SrMn₂As₂ (P3̄m1), Sr and Mn on each other's sites, charge: 0 by ML-DFT-r2SCAN => formation energy of a close antisite pair 3.12 eV
EuCo3O6 (C2/m) by ML-r2SCAN+U => predicted Eg 0.35 eV
KH₅C₃N₆ (P3m1) by ML-DFT-r2SCAN => conduction-band effective mass 3.0 mₑ
Sc2InO2 (I4/mmm), (301) surface by ML-DFT-r2SCAN => surface formation energy 0.91 J/m2
amorphous gallium-tin-lanthanum-tellurium (34 at.% Ga, 11 at.% Sn, 6 at.% La and 49 at.% Te) by ML-r2SCAN with HSE06's shift (remark: a learned potential made the glass; this method failed a lab check) => predicted Eg (Tauc) 0.90 eV
La4N2Te3 (C2/m), (100) surface by ML-DFT-r2SCAN => surface formation energy 0.40 J/m2
Al2GeSe4 (C2/m) by ML-r2SCAN+rVV10 => shear modulus μ 31.1 GPa
K in Ru at 400 K by ML-DFT-r2SCAN => Gibbs free energy of grain boundary segregation -1.78 eV
KTaN₂ (R3) by ML-DFT-r2SCAN => formation enthalpy -1.05 eV per atom
HfSn/4H-SiC(0001̄) interface by ML-r2SCAN with HSE06 band edges (remark: this method failed a lab check) => n-type Schottky barrier 1.21 eV
nickel chlorate (P2₁) by ML-DFT-r2SCAN => static relative permittivity 5.00
CaV₂(P₂O₇)₂ (0 1 0) surface (P1̄), from the bulk band edges by ML-r2SCAN+U => ionisation energy 6.12 eV
Tm₃ScS₆ (C2) by ML-r2SCAN, averaged at 300 K, over all directions => avg. mh* 0.82 mₑ
Co₂Ni₉Ga (Cmce) by ML-DFT-r2SCAN => unscreened plasma frequency 4.81 eV
In0.4375Ga0.5625As0.1875P0.8125/Cd0.75Mg0.25S0.5Se0.5 on AlAs0.625Sb0.375(001) by ML-HSE06+SOC (remark: this method failed a lab check) => valence band offset Ev(first layer) − Ev(second layer) 1.00 eV
amorphous tin-germanium-antimony-tellurium (6 at.% Sn, 36 at.% Ge, 11 at.% Sb and 47 at.% Te) by ML-r2SCAN+rVV10 (remark: a learned potential made the glass) => elastic modulus (E) 28.9 GPa